Estimates for ideal, clean interfaces

| Compound | Functional | Work of separation W$_{sep}$ [J/m2] |
|---|---|---|
| InGaN$_2$(010) [Pmc2$_1$] [wurtzite (10-10)]/Si$_3$Ge(110) [P$\bar{4}$m2] [diamond structure (100)] | ML-estimated r2SCAN+rVV10 | 2.49 |
| YB$_6$(111) [Pm$\bar{3}$m]/VNi$_3$(112) [I4/mmm] | ML-estimated r2SCAN+rVV10 | 3.48 |